Hg3ZnBr8 in R-3m by ML-r²SCAN -> r2SCAN gap without the coupling 2.01 eV